Surrogate-model predictions

Pnma TiB(101) on I4/mmm TiGa3(001)
functional: ML-estimated r2SCAN+rVV10
ideal work of separation (W_sep): 3.93 J/m^2